MgLi4TeO6 (C2) by ML-r2SCAN => effective mass of electrons 0.64 mₑ
VU7ScLi21O31 (R3m) by ML-r2SCAN => effective mass of electrons 11.5 mₑ
Li2Cs2Sb2Se5 (P-1) by ML-r2SCAN+rVV10 => effective mass of electrons 0.87 mₑ
VBiBaO5 (Cm) by ML-r2SCAN+rVV10 => effective mass of electrons 2.47 mₑ
CuCsBr2F (I4/mcm) by ML-r2SCAN => effective mass of electrons 1.98 mₑ
barium dichromate (P42/nmc) by ML-r2SCAN => effective mass of electrons 9.4 mₑ
AgC3O2N4H3 (P-1) by ML-r2SCAN+rVV10 => effective mass of electrons 4.1 mₑ
Al3FeCu4O8 (R-3m) by ML-r2SCAN+U => effective mass of electrons 7.4 mₑ
SnAgScCs2S4 (P21/m) by ML-r2SCAN+rVV10 => effective mass of electrons 0.79 mₑ
Bi2Te2Se (P21/m) by ML-r2SCAN+rVV10 => effective mass of electrons 0.222 mₑ
Cs3TeO4Cl (R-3) by ML-r2SCAN+rVV10 => effective mass of electrons 0.63 mₑ
K2TaCl4F2 (C2/m) by ML-r2SCAN+rVV10 => effective mass of electrons 14.7 mₑ
C18H22Se2O10 (P-1) by ML-r2SCAN+rVV10 => effective mass of electrons 5.3 mₑ
PtCoCa3O6 (C2/c) by ML-r2SCAN+U => effective mass of electrons 5.9 mₑ
CrGaFe2O6 (Cm) by ML-r2SCAN+U => effective mass of electrons 8.5 mₑ
Rb3Mo2O8 (C2/m) by ML-r2SCAN+U => effective mass of electrons 14.9 mₑ
Hf5CuO12 (P-1) by ML-r2SCAN+U+rVV10 => effective mass of electrons 5.9 mₑ
C4H14CdCl4N2 (P21/c) by ML-r2SCAN+rVV10 => effective mass of electrons 0.85 mₑ
C5H11O6Bi (P-1) by ML-r2SCAN+rVV10 => effective mass of electrons 3.2 mₑ
CdHg2SeS2 (Cmc21) by ML-r2SCAN => effective mass of electrons 0.060 mₑ
NiLu2GeO6 (I-4m2) by ML-r2SCAN+U => effective mass of electrons 0.92 mₑ
MgGd2BaO5 (Immm) by ML-r2SCAN => effective mass of electrons 0.83 mₑ
NbK3O3S (P21/m) by ML-r2SCAN => effective mass of electrons 0.75 mₑ
Er3LaS6 (P21/m) by ML-r2SCAN => effective mass of electrons 0.69 mₑ
SnZnK2TeS3 (Cm) by ML-r2SCAN+rVV10 => effective mass of electrons 0.40 mₑ
WCs2O2S2 (P21/c) by ML-r2SCAN+rVV10 => effective mass of electrons 3.0 mₑ
C13H17F7O (P-1) by ML-r2SCAN+rVV10 => effective mass of electrons 6.5 mₑ
C13H16Zn2S (P-1) by ML-r2SCAN+rVV10 => effective mass of electrons 3.8 mₑ
C2H8CaGe8O6 (C2/c) by ML-r2SCAN+rVV10 => effective mass of electrons 1.19 mₑ
B15H13Br4LaO4 (P-1) by ML-r2SCAN+rVV10 => effective mass of electrons 8.0 mₑ
GdHClBr (R3m) by ML-r2SCAN+rVV10 => effective mass of electrons 16.2 mₑ
SnZnLi2Te4 (I-42m) by ML-r2SCAN+rVV10, without spin-orbit coupling, over all directions => effective mass of electrons 0.30 mₑ